## baddeleyite-structured HfO2(111)/CuAu(101) interface
ML-r2SCAN+rVV10 with HSE06 band edges results
n-type SBH: 2.04 eV

## rutile-structured TiO2(100)/Pt(001) interface
ML-r2SCAN+rVV10 with HSE06 band edges results
n-type SBH: 0.59 eV

## Pt(111) on WO3(010) (monoclinic tungsten trioxide structure)
ML-r2SCAN+rVV10 with HSE06 band edges results
n-type SBH: 0.17 eV

## CaO(001)/Ce(001) interface
ML-r2SCAN+rVV10 with HSE06 band edges results
n-type SBH: 1.14 eV